Machine-learning estimates, not calculations

* AuSn(10-11) on BaSnO3(110): ML-r²SCAN+rVV10 (remark: this method failed a lab check: work of separation) work of separation 1.5 J/m²